Estimates for ideal, clean interfaces

ML-r2SCAN+rVV10 predicts that GaAs(111)B on a Li2S(111) substrate has an ideal work of separation of 0.78 J/m2. ML-r2SCAN+rVV10 predicts that Ag(110) on a Ti(0001) substrate has an ideal work of separation of 2.92 J/m2. ML-r2SCAN+rVV10 predicts that YGe(001) on a TaN(10-11) (P-62m) substrate has an ideal work of separation of 2.2 J/m2. ML-r2SCAN+rVV10 gives ScAl3(110) on an Os(0001) substrate an ideal work of separation of 3.89 J/m2.